We used a machine-learned model to estimate what the named method would give for every value below; these are not calculations or measurements. Some random noise has been added.

The ML-r2SCAN result for the best-site segregation energy (interface minus semiconductor interior) of a single Ru interstitial at the interface of SiGe(001) with an overlayer of NiSi (MnP type) (remark: an idealized interface) is -2.09 eV.
For a system consisting of a pair of adjacent defects in Si (Fd-3m) comprising substitutional Fe on the Si site and one Ni atom in an interstitial position, the ML-HSE06 binding energy (energy released when two neutral defects form a neutral pair) is about 1.4 eV.
ML-HSE06 binding energy (cost of moving the two defects far apart, all species neutral) for Te at a site normally held by O and Si on the O sublattice on neighbouring sites in GeO2 (P42/mnm): -1.1 eV.
The ML-r2SCAN bulk-to-interface transfer energy (dopant energy at the best interface site minus that in the semiconductor) for an extra Ag atom between lattice sites at the interface of Si(001) with an overlayer of Os (remark: an idealized interface) is -2.1 eV.
If you need the work of separation (relaxed, with the impurity staying on whichever surface gives the lower energy) for FeSi-type RhSi(110) coated with Pb(001), with 8.6 N atoms per square nanometre at the boundary (remark: not checked against measurements), ML-r2SCAN gives about 0.7 J/m2.
